Estimates for ideal, clean interfaces

Crystal & Method & Remark & W_sep [J/m2] \\
\hline
Cmce BaB2Se6(001) on P41212 SiO2(100) & ML-estimated r²SCAN+rVV10 & - & 0.97 \\
I-42m Cu2ZnGeS4(110) on Fm-3m Ar(111) & ML-estimated r²SCAN+rVV10 & - & 0.13 \\
Pm-3m TbZn(110)/P-3m1 TiSe2(0001) stack & ML-estimated r²SCAN+rVV10 & - & 1.8 \\
Fm-3m Au(110)/F-43m CdSe(110) stack & ML-estimated r²SCAN+rVV10 & this method failed a lab check: work of separation & 1.02 \\
Imma BaPbO3(001) on P3221 SiO2(10-10) & ML-estimated r²SCAN+rVV10 & - & 2.54 \\
Au(111)/OsB2(110) (ruthenium diboride type) interface & ML-estimated r²SCAN+rVV10 & this method has passed no lab check, and failed one on pairs that react & 2.42 \\
I4/mmm Y2BiO2(001)/P63/mmc Hf(0001) stack & ML-estimated r²SCAN+rVV10 & - & 2.99 \\
Pm-3m VIr3(111)/P3121 GaPO4(0001) stack & ML-estimated r²SCAN+rVV10 & this method failed a lab check: work of separation & 2.21 \\
I4/mcm TiSb2(101)/I-42d AgAlSe2(110) stack & ML-estimated r²SCAN+rVV10 & this method failed a lab check: work of separation & 0.97 \\
R-3m CaCN2(01-12)/Pna21 CdP2(100) stack & ML-estimated r²SCAN+rVV10 & - & 0.73 \\
Fm-3m Cu(100)/Fd-3m C(111) stack & ML-estimated r²SCAN+rVV10 & this method failed a lab check: work of separation & 3.85 \\
Pnma CoB(001)/I4/mmm In(110) stack & ML-estimated r²SCAN+rVV10 & - & 2.56 \\
Fm-3m Au(110) on P43212 Cu2S(100) & ML-estimated r²SCAN+rVV10 & this method failed a lab check: work of separation & 1.18 \\
P6/mmm LaGa2(10-11)/P63/mmc La(0001) stack & ML-estimated r²SCAN+rVV10 & - & 1.95 \\
Fddd TiGe2(010)/Pnma TiB(001) stack & ML-estimated r²SCAN+rVV10 & - & 3.07 \\
RuAl(110) on BaO-ended BaZrO3(001) (cubic perovskite structure) & ML-estimated r²SCAN+rVV10 & this method failed a lab check: a work of adhesion's change between two substrates & 0.98 \\
Pnma Ir2Si(010)/P63/mmc Ti(10-11) stack & ML-estimated r²SCAN+rVV10 & - & 5.57 \\
Fm-3m KF(100) on P-421m BaTe3(001) & ML-estimated r²SCAN+rVV10 & - & 0.19 \\
P63/mmc Hf3Al3C5(0001)/C2/c BiO2(100) stack & ML-estimated r²SCAN+rVV10 & this method failed a lab check: work of separation & 2.96 \\
P4/nmm SrHCl(001)/P42/ncm AuI(001) stack & ML-estimated r²SCAN+rVV10 & - & 0.25 \\
C2/m SrBi2O4(100)/I-42d ZnSnSb2(110) stack & ML-estimated r²SCAN+rVV10 & - & 0.4 \\
Pm-3m LaCd(110)/P-43m Cu3VS4(110) stack & ML-estimated r²SCAN+rVV10 & this method failed a lab check: work of separation & 1.87 \\
Fm-3m AcH2(111)/P21/m V2O5(001) stack & ML-estimated r²SCAN+rVV10 & this method failed a lab check: work of separation & 3.96 \\
P4/mbm Hf3Si2(110)/I4/mmm TiAl3(001) stack & ML-estimated r²SCAN+rVV10 & - & 3.72 \\